Output of a DFT surrogate for possibly hypothetical materials (not simulated directly).

Calculations on a PdSn contact to β-Ga2O3(001) with ML-DFT (r2SCAN) yield an interface energy of 1.53 J/m².

Calculations on an intermetallic Ti2TaTl(011) slab in Cmcm with ML-DFT (r2SCAN) yield a work function of 3.95 eV.